# Surrogate-model predictions for real and hypothetical materials (not simulated directly)

Formula; Functional; Remark; Mean bond length [Å]
amorphous Si33Fe31B24P12; ML-DFT-r2SCAN; a learned potential made the glass; 2.335
amorphous Bi56Ga28Si11In5 oxide; ML-r²SCAN+rVV10; a learned potential made the glass; 2.117
amorphous ZnO-Ga2O3-MgO-Al2O3 (molar ratio 65.9:9.2:18.5:6.4); ML-r²SCAN+rVV10; a learned potential made the glass; 1.947
amorphous W58Ti34Ta8; ML-DFT-r2SCAN; a learned potential made the glass; 2.898
amorphous Zr0.88Y0.12O1.05N0.59; ML-r²SCAN+rVV10; a learned potential made the glass; 2.174
amorphous Si50Co28P22 oxide; ML-r²SCAN+rVV10; a learned potential made the glass; 1.695
amorphous Si38S24Ge22Se16; ML-r²SCAN+rVV10; a learned potential made the glass; 2.326
amorphous Hf40Al37Ta23 oxide; ML-r²SCAN+rVV10; a learned potential made the glass; 1.987
amorphous Y2O3-Nb2O5-MgO-Al2O3 (molar ratio 50:19:27.6:3.4); ML-r²SCAN+rVV10; a learned potential made the glass; 2.188
amorphous Al30N32C38 at 2.756 g/cm³; ML-r²SCAN+rVV10; a learned potential made the glass; 1.642
amorphous Zr55Ta36Cu9 oxide; ML-r²SCAN+rVV10; a learned potential made the glass; 2.086
amorphous Ge50Te28Se22; ML-r²SCAN+rVV10; a learned potential made the glass; 2.612